Formula	Symmetry	System	Functional	Remark	Result
β-Ga2O3/β-Al1.5In0.5O3 on β-Al0.25Ga1.75O3(010)	-	-	an ML model of a dielectric-dependent hybrid with spin–orbit coupling	this method failed a lab check	conduction-band offset (β-Al1.5In0.5O3 minus β-Ga2O3) 0.79 eV
silicon aluminum oxynitride glass (Si0.68Al0.32O1.058N0.521)	-	-	ML-r²SCAN+rVV10	a learned potential made the glass	tensile modulus 144 GPa
YSn3/AlGaAs2(110) Schottky contact	-	-	ML-r2SCAN	-	specific interfacial energy 0.22 J m⁻²
Ir(001) on MgTiO3(0001) (ilmenite structure)	-	-	ML-r²SCAN+rVV10	this method failed a lab check	work of separation 0.97 J m⁻²
Ca2ClF3	No. 129	-	ML-r2SCAN	-	rigidity modulus 34.5 GPa
Mg2Te3Zn	No. 9	neutral Va_Mg, at the Mg-rich extreme	ML-r2SCAN	-	E_form 4.17 eV
P63/mmc Dy(0001) on Fm-3m CdO(100)	-	-	ML-r²SCAN+rVV10 with HSE06 band edges	this method failed a lab check; 4f levels left out	n-type Schottky barrier height -1.07 eV
amorphous Fe oxynitride with 40% N	-	-	ML-r²SCAN with HSE06's shift	a learned potential made the glass; this method failed a lab check	predicted Tauc-plot optical bandgap 2.95 eV
Bi4Ca3O42S9Sn3(10-14)	No. 146	from the bulk band edges	ML-r²SCAN+rVV10	-	E_vac − E_VBM 7.49 eV
LaPd2Si	No. 225	-	ML-r2SCAN	-	bulk modulus K 105 GPa
H2Na2O7P2	No. 70	-	ML-HSE06	-	high-frequency dielectric constant 2.22
BIT	No. 7	neutral Va_Ti, at the Ti-rich extreme	ML-r2SCAN	-	E_form 12.46 eV
NbB/H-terminated diamond(100) Schottky contact	-	-	ML-r²SCAN with HSE06 band edges	this method failed a lab check	n-type Schottky barrier height 4.57 eV
Ag2BaS4SeSn	No. 2	-	ML-r2SCAN	-	electron effective mass m* 0.52 m_e
Ba2OTe(001) with a Bi2O2S(110) overlayer	-	-	ML-r²SCAN+rVV10	this method failed a lab check	work of separation 0.44 J m⁻²
AsNaZn	No. 62	-	ML-HSE06	-	ΔE_f -0.51 eV atom⁻¹